Surrogate-model predictions

Compound & Space group & Case & Theory & Remark & Result \\
\hline
cubic C (carbon) & Fd-3m & As on a lattice site neighboring vanadium on a lattice site & ML-estimated HSE06 & - & pairing energy (energy cost of separating the pair) for Fermi energy at mid-gap 0.03 eV \\
zinc-blende CdTe & - & nearest-neighbour pair of a single O atom replacing Te and one O atom in place of a host Te atom & ML-estimated HSE06 & - & pair binding energy at total charge 0 0.16 eV \\
Hf0.5Zr0.5O2 in hafnia's polar orthorhombic form, with Hf and Zr in alternate (001) planes & - & Al on Hf's site next to interstitial Na & ML-HSE06 & - & binding energy for all-neutral constituents 5.19 eV \\
zinc-blende InP & - & Mg on In's site next to interstitial F & ML-HSE06 & - & binding energy associated with Mg_In(-1) + F_i(+1) → Mg_In–F_i(0) 0.81 eV \\
4H-silicon carbide & P6$_{3}$mc & Sn incorporated on the C sublattice adjacent to vanadium incorporated on the Si sublattice & ML-HSE & shallow levels aren't counted & transition level ε(0/-) measured from the VBM 2.21 eV \\
β-Ga2O3 & - & Ta substituting for Ga next to Te on the O sublattice & estimated HSE06 & shallow levels aren't counted & +6/+4 ionization level above the VBM 0.45 eV \\
rutile SnO2 & P42/mnm & single Be atom replacing Sn as a nearest neighbour of the Be_Sn substitutional defect & ML-estimated HSE06 & - & binding energy (Fermi level at the conduction band's bottom) -1.34 eV \\
bulk 2H-MoS2 & - & Nb_Mo-Sn_Mo complex & surrogate HSE06 & - & binding energy (positive if they attract) (Nb_Mo(-1) + Sn_Mo(0) → Nb_Mo–Sn_Mo(-1)) -0.07 eV \\
hexagonal GaN & - & S-on-N substitution directly beside the Sb-on-Ga substitution & estimated HSE06 & shallow levels aren't counted & ε(+2/+1) − E_V 2.87 eV \\
rutile GeO2 & P42/mnm & single Ge vacancy directly beside the Cr_i defect & estimated HSE06 & - & fixed-charge binding energy for v_Ge(-1) + Cr_i(+2) → v_Ge–Cr_i(+1) 5.16 eV \\
zinc-blende GaP & - & vacancy of P next to interstitial Li & ML-predicted HSE06 & - & binding energy of the +2 complex 0.15 eV \\
hafnon, HfSiO4 & - & Si_Hf-C_i complex & ML-estimated HSE06 & - & fixed-charge binding energy (q = -2) 2.61 eV \\